Estimated by a model fitted to DFT

{"compound": "P63/mmc Nb2GaC(0001) on I-42m V3S(110)", "method": "ML-estimated r²SCAN+rVV10", "separation work [J/m²]": 4.03}
{"compound": "rhombohedral Ba3Nb2O8(01-12)/rhombohedral Ba3As2O8(01-12) interface", "method": "ML-estimated r²SCAN+rVV10", "separation work [J/m²]": 1.66}
{"compound": "monoclinic Ni3Sn4(100)/orthorhombic Cu3Sn(021) interface", "method": "ML-estimated r²SCAN+rVV10", "separation work [J/m²]": 2.25}
{"compound": "NiAs-type RhTe(10-10)/β-W(110) interface", "method": "ML-estimated r²SCAN+rVV10", "separation work [J/m²]": 3.34}
{"compound": "pyrochlore Bi2Ru2O7(111)/hexagonal ZnS(10-10) [4H polytype] interface", "method": "ML-estimated r²SCAN+rVV10", "remark": "this method failed a lab check: work of separation", "separation work [J/m²]": 1.06}
{"compound": "hexagonal CdS(11-20)/cubic PbSe(100) interface", "method": "ML-estimated r²SCAN+rVV10", "separation work [J/m²]": 0.38}
{"compound": "tetragonal CdSiAs2(110)/orthorhombic AlO2H(100) interface", "method": "ML-estimated r²SCAN+rVV10", "separation work [J/m²]": 0.5}
{"compound": "monoclinic CoGe(100)/orthorhombic AlGaN2(100) [wurtzite (11-20)] interface", "method": "ML-estimated r²SCAN+rVV10", "remark": "this method failed a lab check: work of separation", "separation work [J/m²]": 1.83}
{"compound": "cubic ScS(100)/trigonal CaMg2N2(0001) interface", "method": "ML-estimated r²SCAN+rVV10", "remark": "this method failed a lab check: work of separation", "separation work [J/m²]": 0.69}
{"compound": "bcc Li(100)/L12 ThRh3(100) interface", "method": "ML-estimated r²SCAN+rVV10", "separation work [J/m²]": 3.14}
{"compound": "Sr(111) on ZrC(110) (rock salt structure)", "method": "ML-estimated r²SCAN+rVV10", "remark": "this method has passed no lab check, and failed one on pairs that react", "ideal work of separation (W_sep) [J/m²]": 2.39}
{"compound": "AlB2-type YSi2(11-20)/tetragonal Sr4P2O(110) interface", "method": "ML-estimated r²SCAN+rVV10", "remark": "this method failed a lab check: work of separation", "separation work [J/m²]": 0.64}
{"compound": "Mo(110)/CdF2(111) (fluorite type) interface", "method": "ML-estimated r²SCAN+rVV10", "remark": "this method failed a lab check: a work of adhesion's change between two substrates", "ideal work of separation (W_sep) [J/m²]": 1.36}
{"compound": "P-43m Cu3TaTe4(110) on P4/nmm AgLaOS(102)", "method": "ML-estimated r²SCAN+rVV10", "separation work [J/m²]": 0.66}
{"compound": "half-Heusler VFeSb(100)/tetragonal Pb2ZrTiO6(110) [perovskite (100)] interface", "method": "ML-estimated r²SCAN+rVV10", "separation work [J/m²]": 1.59}
{"compound": "Pnma LaRhO3(001) on P-43m Cu3NbS4(110)", "method": "ML-estimated r²SCAN+rVV10", "separation work [J/m²]": 1.63}
{"compound": "bcc Li(111)/β-ThCl4(101) interface", "method": "ML-estimated r²SCAN+rVV10", "remark": "this method failed a lab check: work of separation", "separation work [J/m²]": 0.69}
{"compound": "hexagonal Be(0001)/tetragonal Ag2BaGeS4(001) interface", "method": "ML-estimated r²SCAN+rVV10", "remark": "this method failed a lab check: work of separation", "separation work [J/m²]": 0.65}
{"compound": "tetragonal Ni2B(101)/rock-salt MgO(100) interface", "method": "ML-estimated r²SCAN+rVV10", "remark": "this method failed a lab check: work of separation", "separation work [J/m²]": 1}
{"compound": "tetragonal Sn(110)/orthorhombic V3B4(001) interface", "method": "ML-estimated r²SCAN+rVV10", "separation work [J/m²]": 3.08}
{"compound": "hexagonal Ti(0001)/cubic FeNi3(110) interface", "method": "ML-estimated r²SCAN+rVV10", "separation work [J/m²]": 5.42}
{"compound": "body-centered tetragonal In(001)/ferroelectric orthorhombic HfO2(100) interface", "method": "ML-estimated r²SCAN+rVV10", "remark": "this method failed a lab check: work of separation", "separation work [J/m²]": 0.47}
{"compound": "cubic MgAu(100)/WC-type ZrTe(11-20) interface", "method": "ML-estimated r²SCAN+rVV10", "separation work [J/m²]": 1.59}
{"compound": "tetragonal Sr3Ti2O7(001)/PbFCl-type CaHBr(001) interface", "method": "ML-estimated r²SCAN+rVV10", "separation work [J/m²]": 0.36}